Q: What does ML-r²SCAN+rVV10 give for amorphous In56Zn25Si19 oxide (remark: a learned potential made the glass)?
A: The density ρ is 5.76 g/cm³.

Task: estimate the ML-r2SCAN result for Tl in Cu at 400 K.
Answer: Gibbs energy of GB segregation -0.77 eV